melt-quenched amorphous S₀.₇Sb₀.₁₈Si₀.₁₂
functional: ML-HSE06
remark: a learned potential made the glass
estimated band gap (tail states excluded): 2.58 eV

ordered Hg₀.₅Cd₀.₅O in R3̄m, C-for-O substitution
functional: ML-HSE06
remark: further charges may be stable
(+1/0) CTL above the VBM: 1.34 eV

Cr (110) contact to SrCuAs (101̄0)
functional: ML-r2SCAN+rVV10 with HSE06 band edges
remark: this method failed a lab check
n-type barrier height: 0.68 eV

BaIn₂O₄(100) surface in Fd3̄m
functional: ML-r²SCAN
surface energy σ: 0.74 J/m^2